Surrogate-model predictions

Compound  Symmetry  System  Method  Result
m-hafnia  -  Li interstitial paired with an Y-on-Hf substitution  surrogate HSE06  pair binding energy (positive means attraction) for (Y(Hf)-Liᵢ)′′ from Y(Hf)′ + Liᵢ′ -0.02 eV
4H-SiC  P63mc  vanadium (V, which isn't a vacancy) on Si's site next to interstitial Na  ML-estimated HSE06  pair binding energy (positive means attraction) for neutral defects 2.1 eV
wurtzite gallium nitride  P6₃mc  Be interstitial paired with a Te-on-N substitution  surrogate HSE06  pair binding energy (positive means attraction) for (Te(N)-Beᵢ)••• from Te(N)• + Beᵢ•• -0.86 eV
wurtzite aluminum nitride  -  Ti-on-Al substitution paired with a Fe-on-Al substitution  estimated HSE06  pair binding energy (positive means attraction) for (Fe(Al)-Ti(Al))× from Fe(Al)′ + Ti(Al)• 0.85 eV